Output of a DFT surrogate for real and hypothetical materials:

* ScPd8 (I4/mmm): ML-r2SCAN hydrostatic bulk modulus 174 GPa
* NiPd₆In (I4₁md): ML-r2SCAN hydrostatic bulk modulus 169 GPa
* SrMgZn₂S₄ (I4̄2m): ML-r2SCAN hydrostatic bulk modulus 56 GPa
* Lu₁₄VSn₇S₉ (Cm): ML-r2SCAN hydrostatic bulk modulus 73 GPa
* SrNiAlSi₂ (I4̄m2): ML-r2SCAN hydrostatic bulk modulus 92 GPa
* Sr₂HfTiN₄ (P4mm): ML-r2SCAN hydrostatic bulk modulus 123 GPa
* TiPt₅ (Cmmm): ML-r2SCAN hydrostatic bulk modulus 258 GPa
* Mn₁₀Zn₂Ga₃Ag₃Ge₂ (Amm2): ML-r2SCAN hydrostatic bulk modulus 86 GPa
* Ti₅AuTe₈ (F4̄3m): ML-r2SCAN hydrostatic bulk modulus 62 GPa
* Ba₄Zr₁₈Co₃Ag₁₃Pd₁₀ (I4/mmm): ML-r2SCAN hydrostatic bulk modulus 83 GPa
* GaSn₂As (I4̄2d): ML-r2SCAN+rVV10 hydrostatic bulk modulus 55 GPa
* Pd2InTe (P-6m2): ML-r2SCAN hydrostatic bulk modulus 103 GPa
* MgV₂O₂(PO₄)₂ (P1): ML-r2SCAN+U hydrostatic bulk modulus 99 GPa
* MoIr₃Ga₂ (P4/mmm): ML-r2SCAN hydrostatic bulk modulus 272 GPa
* Zr₃PtTe₂Al₃ (Cm): ML-r2SCAN hydrostatic bulk modulus 101 GPa
* Mg₇Pt₂Au₂ (I4/mmm): ML-r2SCAN hydrostatic bulk modulus 80 GPa
* V₆Co₁₆Ge₇ (Fm3̄m): ML-r2SCAN hydrostatic bulk modulus 194 GPa
* Co₂SiPd₃ (P4/mmm): ML-r2SCAN hydrostatic bulk modulus 189 GPa
* CuGaP₂Se₆ (P3̄1c): ML-r2SCAN+rVV10 hydrostatic bulk modulus 24 GPa
* NiCoSe₄ (P2/m): ML-r2SCAN+rVV10 hydrostatic bulk modulus 53 GPa
* Ca₃GdTi₄O₁₂ (Pm): ML-r2SCAN+U hydrostatic bulk modulus 187 GPa
* Cu5HfRh (P4/mmm): ML-r2SCAN hydrostatic bulk modulus 164 GPa
* Pr₃TaO₄Br₆ (P6₃/m): ML-r2SCAN hydrostatic bulk modulus 43 GPa
* Ba₃NbO₆ (P2₁/c): ML-r2SCAN hydrostatic bulk modulus 91 GPa